Task: estimate the ML-r²SCAN+U result for the (010) facet of KNaFe2Si4O12 (P2_1/c, no. 14).
Answer: ionization potential (IP) 5.9 eV